These calculated values have been blurred a little, so none is exact

Q: What does approximate HSE06 give for a complex of S on the O site and Ti replacing a Hf atom in baddeleyite-type HfO2?
A: The transition level above valence band (-1/-2) is 5.01 eV.